Compound	Symmetry	Case	Functional	Energy to exchange two nearby atoms [eV]
Nb2SnO7	P1	Nb–Sn exchange defect, charge: 0	ML-r2SCAN	0.5
Ru5LaSc2B2	P4/mbm	Sc–La exchange defect, charge: 0	ML-r2SCAN	0.1
PuHgNd2S6	P21/c	Hg–Pu exchange defect, charge: 0	ML-r2SCAN	1.1
GaRh2Fe4Si	P-4m2	Rh–Si exchange defect, charge: 0	ML-r2SCAN	0.5
CuYSmS3	Cmcm	Sm–Y exchange defect, charge: 0	ML-r2SCAN	0.0
Fe2CuO4	I41/amd	Cu–Fe exchange defect, charge: 0	ML-r2SCAN+U	0.3
Na2SnPd2Pt4Rh4	I4/mmm	Pd and Rh on each other's sites, charge: 0	ML-r2SCAN	-0.2
Au4Pt6Ni5Al20Y5	P-3m1	Al–Pt exchange defect, charge: 0	ML-r2SCAN	1.5